RuZn (Pm-3m) by ML-r2SCAN -> absorptance averaged over the solar spectrum in the opaque limit 31.9 %